Estimates for ideal, clean interfaces

formula & method & remark & work of separation W$_{sep}$ [J/m^2] \\
\hline
P63/mmc MnAs(10-10) on C2/c BiO2(001) & surrogate r²SCAN+rVV10 & this method failed a lab check: work of separation & 1.53 \\
TaN (10-10) [P-6m2]/BiInO$_3$ (110) [Pna2$_1$] interface & surrogate r²SCAN+rVV10 & this method failed a lab check: work of separation & 1.07 \\
LaPd$_3$ (100) [Pm-3m]/FeNi (101) [P4/mmm] interface & surrogate r²SCAN+rVV10 & - & 3.34 \\
Pb (111) [Fm-3m]/W (111) [Im-3m] interface & surrogate r²SCAN+rVV10 & - & 2.71 \\
PaIr$_3$ (100) [Pm-3m]/SmRh (100) [Pm-3m] interface & surrogate r²SCAN+rVV10 & - & 4.95 \\
Tb (0001) [P6$_3$/mmc]/W (111) [Pm-3n] interface & surrogate r²SCAN+rVV10 & - & 4.45 \\
ZrSi (111) [Cmcm]/FeB (110) [Pnma] interface & surrogate r²SCAN+rVV10 & - & 3.14 \\
film of Mg (0001) on Sc$_2$Si$_2$O$_7$ (110) & surrogate r²SCAN+rVV10 & this method failed a lab check: a work of adhesion's change between two substrates & 0.64 \\
PdGe (111) [Pnma]/Ac (111) [Fm-3m] interface & surrogate r²SCAN+rVV10 & - & 2.7 \\
TaN (10-10) [P-62m]/Hf$_3$AlN (001) [Cmcm] interface & surrogate r²SCAN+rVV10 & - & 4.22 \\
Fm-3m Rb2TeCl6(111) on P-3m1 MgCl2(0001) & surrogate r²SCAN+rVV10 & - & 0.19 \\
MoO$_2$ (010) [P2$_1$/c]/ZrIr$_3$ (100) [Pm-3m] interface & surrogate r²SCAN+rVV10 & - & 2.69 \\
Nb$_2$Se$_3$ (10-1) [P2$_1$/m]/CaCl$_2$ (100) [Pnnm] interface & surrogate r²SCAN+rVV10 & this method failed a lab check: work of separation & 0.22 \\
YCuS$_2$ (100) [Pnma]/CdSe (100) [F-43m] interface & surrogate r²SCAN+rVV10 & - & 0.97 \\
YGe$_3$ (010) [Cmcm]/LaCuOSe (101) [P4/nmm] interface & surrogate r²SCAN+rVV10 & this method failed a lab check: work of separation & 1.64 \\
V$_3$Sb (110) [Pm-3n]/Zn (0001) [P6$_3$/mmc] interface & surrogate r²SCAN+rVV10 & - & 3.9 \\
P4/nmm LaCuOSe(102) on P42/mnm MnO2(100) & surrogate r²SCAN+rVV10 & - & 0.98 \\
IrGe (011) [Pnma]/AlInP$_2$ (001) [P-4m2] [zincblende (100)] interface & surrogate r²SCAN+rVV10 & this method failed a lab check: work of separation & 1.72 \\
Ti (0001) [P6$_3$/mmc]/Ti$_8$C$_5$ (01-15) [R-3m] interface & surrogate r²SCAN+rVV10 & - & 4.33 \\
SnO (001) [P4/nmm]/KSmS$_2$ (10-14) [R-3m] interface & surrogate r²SCAN+rVV10 & - & 0.28 \\
Os (0001) [P6$_3$/mmc]/ZnO (11-20) [P6$_3$mc] interface & surrogate r²SCAN+rVV10 & this method failed a lab check: work of separation & 2.02 \\
Ru (0001) [P6$_3$/mmc]/BeS (111)B [F-43m] interface & surrogate r²SCAN+rVV10 & this method failed a lab check: work of separation & 1.45 \\
ZrSi$_2$ (021) [Cmcm]/ErMg (110) [Pm-3m] interface & surrogate r²SCAN+rVV10 & - & 2.8 \\
Zr$_5$Al$_3$C (0001) [P6$_3$/mcm]/Hf$_5$Ge$_3$ (0001) [P6$_3$/mcm] interface & surrogate r²SCAN+rVV10 & - & 4.32 \\
P63/mmc TiSe(10-10) on Fm-3m Pd(100) & surrogate r²SCAN+rVV10 & - & 2.7 \\
film of Sb (0001) on MgB-terminated MgB$_2$ (10−14) & surrogate r²SCAN+rVV10 & this method has passed no lab check, and failed one on pairs that react & 0.91 \\
TaN (10-11) [P-62m]/HfB$_{12}$ (100) [Fm-3m] interface & surrogate r²SCAN+rVV10 & - & 3.55 \\
R-3m NaInS2(10-14) on Fm-3m KCl(100) & surrogate r²SCAN+rVV10 & - & 0.27 \\
P-3m1 Sc2C(0001) on R-3 CaSnF6(01-12) & surrogate r²SCAN+rVV10 & this method failed a lab check: work of separation & 4.59 \\
Cmc21 MoP2(111) on P6/mmm VB2(10-11) & surrogate r²SCAN+rVV10 & - & 2.72 \\
CsBr (110) [Pm-3m]/ScTaO$_4$ (110) [P2/c] interface & surrogate r²SCAN+rVV10 & - & 0.42 \\
R-3m Ba2NF(10-14) on P-4m2 AlInAs2(100) [zincblende (110)] & surrogate r²SCAN+rVV10 & - & 0.92 \\